# Learned estimates of DFT results for real and hypothetical materials

[ML-r²SCAN] ScMgGa2 [P4/mmm], (110) surface: vacuum work function = 3.85 eV